Estimates from a network trained on simulations for materials that may not exist (not first-principles results)

oxygen in copper at 500 K
functional: ML-r2SCAN meta-GGA
ΔG_seg (bulk → GB): -0.87 eV

YBiSe₃ [R3m, rhombohedral]
functional: ML-r²SCAN+rVV10
heat of formation: -1.27 eV per atom